Estimates, from a fitted model

For each compound: ML-estimated ε_0; ML-estimated room-temperature thermal conductivity [W/m·K]
AgYO2 is 9.8 6.7
Be6Al3Sb7 is 16.3 12.2
Y0.1Ga0.9N is 11.4 13.1
Sr2YbTaO6 is 26.4 2.98
Na2Sc2B2O7 is 10.6 3.19
SrLa0.24Y1.76Cu2O6.03 is 22.4 3.12
Ba2LuNbO6 is 38.0 3.44
LiPr2Br7 is 10.7 0.51
Ba3NdNb3O12 is 42.9 1.02
Er(CuS)3 is 14.1 1.25
Sr3CaTa2O9 is 25.8 2.33
NiWSe4 is 17.9 3.18
K3In6IO10 is 10.6 2.65
AsO2F is 7.3 5.9
Li2.808K0.312PO4 is 6.4 2.35
Li3AuO is 13.5 6.3
Ca2NbFO4 (Pbcm) is 18.2 2.11
Si4Ag10S0.39O12.61 is 8.6 1.03
NiAsAuO5 is 7.8 4.90
GaSb0.4P0.6 is 13.5 12.6
Bi2CS2O2 is 72 1.21
Ba2Ta0.02Nb0.98InLa0.036O6.05 is 30.1 3.34
Sr2LaTaO6 is 29.4 1.85
CuAu2F8 is 4.45 1.45
Ho2Te3 is 17.5 1.36
Se0.08S0.92 is 6.1 1.58
CeGdO3 is 23.3 2.61
Er0.25Y0.75Cl3 is 6.4 1.36
Ba3Zr2MoS9 is 47.1 0.87
Ba2TaGaTe6 is 19.3 0.464
AlP0.3N0.7 is 10.5 24.8
Cd3Ir2Ge3O12 is 10.8 3.54